# Surrogate-model predictions

[ML-r2SCAN+rVV10] two-layer MgAsSe₃ (remark: this method failed a lab check): work of separation = 0.242 J m-2
[ML-r2SCAN+rVV10] two-layer SiAs₂ (remark: this method failed a lab check): work of separation = 0.291 J m-2
[ML-r2SCAN+rVV10] bilayer SbBiO4 (remark: this method failed a lab check): work of separation = 0.481 J m-2
[ML-r2SCAN+rVV10] two-layer NbFeTe₃ (remark: this method failed a lab check): work of separation = 0.336 J m-2
[ML-r2SCAN+rVV10] bilayer CrGeS4 (remark: this method failed a lab check): work of separation = 0.312 J m-2
[ML-r2SCAN+rVV10] two-layer Au₂Te₃O₁₀ (remark: this method failed a lab check): work of separation = 0.583 J m-2
[ML-r2SCAN+rVV10] two-layer TaSe₃ (remark: this method failed a lab check): work of separation = 0.381 J m-2
[ML-r2SCAN+rVV10] bilayer Pd2SbP2 (remark: this method failed a lab check): work of separation = 0.510 J m-2
[ML-r2SCAN+rVV10] two-layer MgCu₃Br₂(OH)₆ (remark: this method failed a lab check): work of separation = 0.684 J m-2
[ML-r2SCAN+rVV10] two-layer CuInP₂Se₆ (remark: this method failed a lab check): work of separation = 0.277 J m-2
[ML-r2SCAN+rVV10] bilayer Hf2Se5 (remark: this method failed a lab check): work of separation = 0.327 J m-2
[ML-r2SCAN+rVV10] two-layer In₂S₅ (remark: this method failed a lab check): work of separation = 0.380 J m-2